Estimates, from a fitted model

Table. ML-estimated heat of formation [eV/atom].
F-43m FeBr: -0.56
HoO2: -3.39
Ti0.93Al0.07: -0.08
Rb7NdTi2I18: -1.39
Cs3Sc2Hg2Cl13: -1.94
SeF6: -1.62
KBiS2O8: -1.67